Machine-learning estimates, not calculations

Calculations on a pair made of W at the C position and N at the C position in 4H-carborundum with ML-estimated DFT-HSE06 (remark: shallow levels aren't counted) yield a (2+/+) double donor level above the valence band of 1.82 eV.
Calculations on a pair made of Se at the Ge position and As at the Ge position in zinc-blende Si₀.₅Ge₀.₅ (ordered mixed crystal) with ML-predicted DFT-HSE06 yield a binding energy (isolated defects minus complex) for (As_Ge–Se_Ge)× from As_Ge• + Se_Ge× + e⁻ of 0.3 eV.
With ML-DFT-HSE06, we obtain for interstitial Mo (Moᵢ) diffusion in fluorite-type calcium difluoride (space group Fm3̄m, no. 225) (+3 charge state) a migration barrier of 2.2 eV.
With estimated DFT-HSE06, we obtain for a pair made of Be in an interstitial position and C at the O position in α-quartz silicon dioxide (space group P3₂21, no. 154) a binding energy (isolated defects minus complex) for (C_O–Beᵢ)• from C_O′ + Beᵢ•• of 4.7 eV.
With ML-DFT-HSE06, we obtain for a pair made of Mn at the Si position and Fe at the Si position in β-trisilicon tetranitride (space group P6₃/m, no. 176) a binding energy (isolated defects minus complex) for (Fe_Si–Mn_Si)′ from Fe_Si′ + Mn_Si× of 0.51 eV.
With ML-predicted DFT-HSE06, we obtain for F on O's site next to Li on Hf's site in HfO2 (space group Pca21) a binding energy (isolated defects minus complex) for EF at midgap of 1.31 eV.
With ML-predicted DFT-r2SCAN, we obtain for interstitial Re (Reᵢ) diffusion in tetragonal zirconium oxide (space group P4₂/nmc, no. 137) (+3 charge state) a migration barrier of 2.48 eV.
Calculations on C on Si's site next to Mg on Si's site in diamond cubic Si (space group Fd-3m) with ML-estimated DFT-HSE06 yield a binding energy (isolated defects minus complex) for (C_Si–Mg_Si)× from C_Si× + Mg_Si× of 1.08 eV.
Calculations on a pair made of H in an interstitial position and Be at the La position in hexagonal lanthanum(III) oxide with ML-estimated DFT-HSE06 yield a binding energy (isolated defects minus complex) for (Be_La–Hᵢ)× from Be_La′ + Hᵢ• of 1.01 eV.
With surrogate DFT-HSE06, we obtain for a pair made of an O-site vacancy and Ag at the Al position in alpha-aluminium oxide a binding energy (isolated defects minus complex) for (Ag_Al–V_O)• from Ag_Al′ + V_O•• of 2.06 eV.
With ML-estimated DFT-r2SCAN, we obtain for diffusion of the W_Ge-V_Ge complex in diamond-cubic germanium (space group Fd3̄m, no. 227) (-2 charge state) a migration barrier of 1.58 eV.
With ML-predicted DFT-HSE06, we obtain for C on N's site next to P on N's site in h-BN (space group P63/mmc) a binding energy (isolated defects minus complex) for (C_N–P_N)•• from C_N• + P_N• of 1.16 eV.